Values estimated by a neural network for possibly hypothetical materials (not first-principles results)

crystal & space group & system & functional & formation energy [eV] \\
\hline
Sr13Nd3Al8V8P48 & F-43m & neutral P vacancy, P-rich & ML-r2SCAN & 0.25 \\